# Estimates from a network trained on simulations for real and hypothetical materials (not first-principles results)

Ag2 Cu1 F4 [Cmce], (110) slab, from the bulk band edges / ML-DFT-HSE06 / ionization potential 7.33 eV
Hf1 N3 Ti4 [P6_3/mmc], (0001) slab / an ML model of the study of adsorption in HSE06 (starting from r2SCAN's structures) / adsorption energy of O by HSE06 -3.50 eV
interface of In0.625Ga0.375As0.6875P0.3125 with Al0.3125Ga0.6875As on GaAs(110) / ML-HSE06 + spin-orbit coupling (remark: this method failed a lab check) / hole barrier from the first layer into the second 0.28 eV
tetragonal TaMoN (001) deposited on layered LiNbO2 (0001) / ML-r2SCAN+rVV10 with HSE06 band edges (remark: this method failed a lab check) / electron barrier 1.73 eV